Estimates, from a fitted model

Table. ML-estimated bandgap [electron-volts].
KSi₂As₃ is 1.34
SrHf(AlO3)2 is 6.54
NaEuPSe4 is 2.01
Ba₂YBiTe₅ (barium yttrium bismuth telluride) is 1.01
Pr₀.₆Sm₃.₄Se₃O₄ is 1.82
Li₆Ca₆Hg₃As₂Cl₁₈ is 3.46
CuO₀.₉₉F₀.₀₁ is 1.52
Na1.84Tl0.16Se is 2.15